Approximate values from a learned model for materials that may not exist (not simulated directly)

Calculations on the Cs2RbMg3P3O12(001) surface (space group C2) with ML-r²SCAN yield a surface energy of 0.4 J/m².

Calculations on a NdHg(100)/BeTe(100) stack, lattice match 2 with ML-r2SCAN+rVV10 with HSE06 band edges (remark: this method failed a lab check; 4f levels left out) yield an electron barrier of 1.1 eV.

Calculations on PdSi(111) grown on GaP(110) with ML-r2SCAN+rVV10 (remark: this method failed a lab check) yield a work of separation of 1.5 J/m².

With ML-r²SCAN, we obtain for a largely disordered Mg3Ba/ZrO2 stack (remark: a learned potential made the glass) a unrelaxed work of separation of 2.6 J/m².

Calculations on a dilute solid solution of platinum in Hf (hafnium metal) (space group P6_3/mmc) with ML-r²SCAN yield a heat of solution from its element of -1.0 eV.

Calculations on Ir5B3 (space group I4/mcm) with ML-r²SCAN yield a formation energy of -0.1 eV per atom.

With ML-r2SCAN+rVV10, we obtain for glassy 39.9Nb2O5·30.8HfO2·29.4MgO (remark: a learned potential made the glass) a formation energy of -3.1 eV/atom.

With ML-r2SCAN+rVV10, we obtain for I-42m Cu2ZnGeS4(001) on Fd-3m Ge(100), fit 2 (remark: this method failed a lab check) a work of separation of 0.9 J/m².

With ML-r2SCAN+rVV10, we obtain for the interface between NiAl(110) and MoB(110) (α-MoB structure) (remark: this method failed a lab check) a work of separation of 3.4 J/m².

With ML-r²SCAN, we obtain for the Ti5Ge3/BP(001) interface an interface energy of 1.1 J/m².

Calculations on Ag24RuP7Te32 (space group Cm) with ML-r2SCAN+rVV10 yield a shear modulus of 11 GPa.

Calculations on Na3MgAl3Se3S4 (space group P-1) with ML-HSE06+D3 yield a formation energy of -1.3 eV per atom.